Estimates from a network trained on simulations for real and hypothetical materials (not calculations).

We ran ML-DFT-r2SCAN on Ni2Ge on an AlGaN2 (0001) substrate and found that its interface energy per unit area is 1.73 J m⁻².
When La4Rh3 on InAs(110) is calculated with ML-DFT-r2SCAN, the interface energy per unit area is -1.28 J m⁻².
We ran ML-DFT-r2SCAN on ScRh on a F-terminated diamond (001) substrate and found that its interface energy per unit area is -2.54 J m⁻².
We ran ML-DFT-r2SCAN on V2C on InAs(110) and found that its interface energy per unit area is 1.42 J m⁻².
When LaPt2 on AlGaSb2(001) is calculated with ML-DFT-r2SCAN, the interface energy per unit area is 0.07 J m⁻².
When CuAl2 on a SiGe (110) substrate is calculated with ML-DFT-r2SCAN, the interface energy per unit area is 1.00 J m⁻².
When ErZn12 on ZnO(0001) is calculated with ML-DFT-r2SCAN, the interface energy per unit area is -0.38 J m⁻².
When TaPt3 on a 4H-SiC (0001) substrate is calculated with ML-DFT-r2SCAN, the interface energy per unit area is 1.35 J m⁻².
When Tl on a ZnTe (001) substrate is calculated with ML-DFT-r2SCAN, the interface energy per unit area is 0.17 J m⁻².
We ran ML-DFT-r2SCAN on Ag3In on GaP(110) and found that its interface energy per unit area is 0.81 J m⁻².
We ran ML-DFT-r2SCAN on NbH2 on a F-terminated diamond (001) substrate and found that its interface energy per unit area is -2.95 J m⁻².
We ran ML-DFT-r2SCAN on AuAl2 on an AlN (000-1) substrate and found that its interface energy per unit area is 1.94 J m⁻².
We ran ML-DFT-r2SCAN on OsB2 on Si(110) and found that its interface energy per unit area is 1.11 J m⁻².
When NbPtSi on a GaSb (001) substrate is calculated with ML-DFT-r2SCAN, the interface energy per unit area is 1.10 J m⁻².
We ran ML-DFT-r2SCAN on MoRh3 on AlSb(001) and found that its interface energy per unit area is -0.08 J m⁻².
We ran ML-DFT-r2SCAN on Co2Si on a Si (001) substrate, with interfacial Cl and found that its interface energy per unit area is 0.74 J m⁻².
We ran ML-DFT-r2SCAN on Er on an InAlAs2 (001) substrate and found that its interface energy per unit area is -2.90 J m⁻².
When Cr3Ge on an AlP (001) substrate is calculated with ML-DFT-r2SCAN, the interface energy per unit area is 1.71 J m⁻².
We ran ML-DFT-r2SCAN on Au3Zn on a Si (001) substrate, with interfacial W and found that its interface energy per unit area is 0.85 J m⁻².
We ran ML-DFT-r2SCAN on PtAl2 on an InP (110) substrate and found that its interface energy per unit area is 0.84 J m⁻².
When Mg on a GaN (10-10) substrate is calculated with ML-DFT-r2SCAN, the interface energy per unit area is -0.02 J m⁻².
When YPt2 on a 3C-SiC (001) substrate is calculated with ML-DFT-r2SCAN, the interface energy per unit area is 1.11 J m⁻².
When FeGe on an InAlAs2 (110) substrate is calculated with ML-DFT-r2SCAN, the interface energy per unit area is 1.53 J m⁻².
We ran ML-DFT-r2SCAN on Ti2AlN on a diamond (110) substrate and found that its interface energy per unit area is 1.66 J m⁻².